Rough figures, taken from calculations and perturbed at random

approximate HSE06 predicts that a nearest-neighbor pair of substitutional Sr on the Hf sublattice and substitutional Mg on the Hf sublattice in o-HfO2 (Pca21) has a binding energy with the Fermi level at the conduction band's bottom of -0.39 eV.